Estimates for ideal, clean interfaces

Q: What does ML-estimated r²SCAN+rVV10 give for Fm-3m Rh2P(111) on P21/m TaSe3(10-1)?
A: The ideal work of separation (W_sep) is 0.9 J m-2.